Calculated results with some random noise added

| compound | symmetry | system | functional | remark | result |
|---|---|---|---|---|---|
| α-Al2O3 | R-3c | single Ca atom replacing Al immediately neighbouring Y substituting for Al | approximate HSE06 | - | complex binding energy with E_F at the valence band's top -0.19 eV |
| m-HfO2 | - | complex of barium substituting for hafnium and carbon at an oxygen site | approximate HSE06 | Ba_Hf–C_O(-2) has rearranged away from the named sites; the host may rearrange around Ba_Hf–C_O(-2) | (-2/-4) level measured from the valence band maximum 5.1 eV |
| Hf0.5Zr0.5O2 in hafnia's polar orthorhombic form, with Hf and Zr in alternate (001) planes | - | O vacancy and the Si_Hf substitutional defect side by side | approximate HSE06 | - | ε(-1/-2) referenced to the valence band edge 5.02 eV |
| bixbyite In2O3 | Ia-3 | N on O's site next to interstitial H | approximate HSE06 | N_O–H_i(+4) may not be converged | transition level above valence band (+4/+3) 1.05 eV |
| diamond cubic Si | Fd-3m | Ga_Si-Fe_i pair | approximate HSE06 | - | fixed-charge binding energy (q = +1) 0.64 eV |
| wurtzite GaN | P63mc | In_Ga-Si_Ga pair | approximate HSE06 | - | binding energy of the complex formed via In_Ga(0) + Si_Ga(+1) → In_Ga–Si_Ga(+1) -0.48 eV |
| monoclinic Ga2O3 | - | Ti occupying one Ga site adjacent to Sn occupying one Ga site | approximate HSE06 | - | binding energy (positive if they attract) (Sn_Ga(+1) + Ti_Ga(0) → Sn_Ga–Ti_Ga(+1)) -0.06 eV |
| wurtzite AlN | P63mc | substitutional Hf on the Al sublattice paired with substitutional Hf on the Al sublattice | approximate HSE06 | - | position of the 0/-1 level above the VBM 4.89 eV |
| monoclinic ZrO2 | - | La on Zr's site next to La on Zr's site | approximate HSE06 | the host may rearrange around La_Zr–La_Zr(+2); the host may rearrange around La_Zr(+1) | energy lowering upon pairing, La_Zr(+1) + La_Zr(+1) → La_Zr–La_Zr(+2) 0.46 eV |
| α-quartz SiO2 | - | substitutional B on the Si sublattice next to N substituting for O | approximate HSE06 | B_Si–N_O(+2) has rearranged away from the named sites; the host may rearrange around B_Si–N_O(+2) | defect-pair binding energy for B_Si(+1) + N_O(+1) → B_Si–N_O(+2) 2.91 eV |
| 4H-SiC | P63mc | substitutional vanadium on the Si site paired with substitutional Cl on the C site | approximate HSE06 | - | E_bind (neutral pair from neutral constituents, > 0 is attractive) 1.81 eV |
| rutile GeO2 | - | one Ga atom in place of a host Ge atom and the Si-on-Ge substitution on neighbouring sites | approximate HSE06 | - | energy gain upon Ga_Ge(0) + Si_Ge(0) → Ga_Ge–Si_Ge(0) 0.89 eV |